ML-r2SCAN predicts that Fe3Tc in contact with a-HfO2 (remark: a learned potential made the glass; this method failed a lab check) has a metal gate effective work function of 4.2 eV.
ML-r2SCAN predicts that PbRu in contact with a-SiO2 (remark: a learned potential made the glass; this method failed a lab check) has a metal gate effective work function of 3.9 eV.